# Machine-learning estimates (not calculations)

Task: estimate the ML-r2SCAN result for SnLaF₇ (P2₁) (remark: without LO-TO splitting).
Answer: highest zone-center phonon frequency 618 cm-1